* Cd(0001) on GeO2(100) (rutile structure): ML-r2SCAN+rVV10 with HSE06 band edges electron injection barrier -0.32 eV
* trigonal KFe12Sn6 (P-31m): ML-r²SCAN plasma energy ħω_p 3.23 eV
* two-layer CoNiTe4: ML-r2SCAN+rVV10 (remark: this method failed a lab check) energy per unit area required to separate the layers 0.713 J m⁻²
* Rh(111) on Ta2B(101) (CuAl2 structure): ML-r2SCAN+rVV10 (remark: this method failed a lab check) reversible work per unit area to separate the interface into two free surfaces 5.51 J m⁻²
* a-Al2O3 with an Au3W metal gate: ML-r²SCAN (remark: a learned potential made the glass; this method failed a lab check) effective gate work function φ_m,eff 4.72 eV
* orthorhombic Pb3O4 (Pbam), (100) face, from the bulk band edges: ML-r²SCAN ionization potential (IP) 5.95 eV
* hexagonal Ti6FeSb (P-6m2), (10-10) face: ML-GGA-PBEsol E_surf 1.65 J m⁻²
* tetragonal SrPdNi3 (I4mm): ML-r²SCAN G 41.9 GPa